Rough figures, taken from calculations and perturbed at random.

This section concerns the Si0.75Ge0.25/Si(001) heterojunction with In on an interfacial Ge or Si site (1.69 x 10^14 cm^-2) (remark: the alloy is an ordered stand-in), whose partition energy in Si0.75Ge0.25 relative to Si in approximate r2SCAN is -0.21 eV.
Approximate r2SCAN ΔE for solute transfer (bulk GaAs → bulk AlAs) for substitutional Ge on the Al or Ga site at the AlAs/GaAs(001) heterointerface (1.56 x 10^14 cm^-2): about 0.01 eV.
The value we adopt for the approximate HSE06 partition energy in Si0.5Ge0.5 relative to Si of the O interstitial at the interface between Si0.5Ge0.5 and the Si(111) substrate (1.95 x 10^14 cm^-2) (remark: the alloy is an ordered stand-in) is about -0.33 eV.
Applied to substitutional Ge on the Al or Ga site at the Al0.25Ga0.75N/GaN(0001) heterointerface (2.85 x 10^14 cm^-2), approximate r2SCAN gives the ΔE for solute transfer (bulk GaN → bulk Al0.25Ga0.75N) as about 0.09 eV.
Next is Se in place of N at the interface of AlN on GaN(0001) (2.85×10¹⁴ per cm²), where approximate r2SCAN puts the ΔE for solute transfer (bulk GaN → bulk AlN) at about 1.06 eV.
Density functional theory with approximate r2SCAN puts the partitioning energy (bulk Ge minus bulk Si0.25Ge0.75) for selenium replacing germanium or silicon at the interface between the Ge layer and the Si0.25Ge0.75(001) substrate (1.59 x 10^14 cm^-2) (remark: the alloy is an ordered stand-in) at about 0.09 eV.
The entry for the Si0.5Ge0.5/Si(111) heterojunction with Tl on an interfacial Ge or Si site (1.95 x 10^14 cm^-2) (remark: the alloy is an ordered stand-in) records the approximate HSE06 partition energy in Si0.5Ge0.5 relative to Si as about -0.3 eV.
Q: What is the approximate HSE06 partition energy in Si0.5Ge0.5 relative to Ge for the O interstitial at the interface between Si0.5Ge0.5 and the Ge(001) substrate (1.55 x 10^14 cm^-2) (remark: the alloy is an ordered stand-in)? A: about -1.76 eV.
